These calculated values have been blurred a little, so none is exact

wurtzite zinc oxide [P63mc], Mn diffusing interstitially, 2+ charge state, unpaired electrons: 5 by approximate r2SCAN -> energy barrier for three-dimensional migration 0.04 eV
baddeleyite-type hafnia, Si-In pair (SiHf–InHf) by approximate HSE06 (remark: the host may rearrange around In_Hf–Si_Hf(+1)) -> binding energy E_b (positive = bound) for In(Hf)× + Si(Hf)• -> (In(Hf)-Si(Hf))• 0.38 eV
wurtzite GaN [P63mc], interstitial F next to interstitial F by approximate HSE06 (remark: the host may rearrange around F_i–F_i(+1)) -> (+/-) thermodynamic transition level below the conduction band edge 1.32 eV
diamond cubic silicon, Fe-Zn pair (Fe(i)–Zn(Si)) by approximate HSE06 -> binding energy E_b (positive = bound) for E_F at midgap 1.09 eV
corundum (aluminum oxide), Y-Ga pair (YAl–GaAl) by approximate HSE06 -> binding energy E_b (positive = bound) for Ga(Al)× + Y(Al)• -> (Ga(Al)-Y(Al))• -0.23 eV
zinc-blende gallium antimonide, H-vacancy pair (H(i)–Va(Ga)) by approximate HSE06 -> binding energy E_b (positive = bound) for neutral pair from neutral constituents 1 eV
HfSiO4 [I41/amd], La on Hf's site next to interstitial H by approximate HSE06 -> (+/0) thermodynamic transition level above the valence band edge 0.48 eV
TiO2 [I41/amd], Al migration by the interstitial mechanism, anatase, charge +3 by approximate HSE06 -> energy barrier for three-dimensional migration 1.05 eV
bcc niobium [Im-3m], F diffusing interstitially by approximate r2SCAN -> energy barrier for three-dimensional migration 0.48 eV
rhombohedral LAO [R-3c], Ga diffusing interstitially, 3+ charge state by approximate r2SCAN -> ΔE_m ([1 2 -1] direction) 0.27 eV
sinoite (disilicon dinitride oxide), C-C pair (CN–CN) by approximate HSE06 -> binding energy E_b (positive = bound) for C(N)′ + C(N)′ -> (C(N)-C(N))′′ -0.58 eV
rutile germania [P42/mnm], Ti diffusing interstitially, 2+ charge state by approximate HSE06 (remark: At the highest saddle the closed shell isn't the lowest electronic state) -> ΔE_m ([0 0 1] direction) 2.64 eV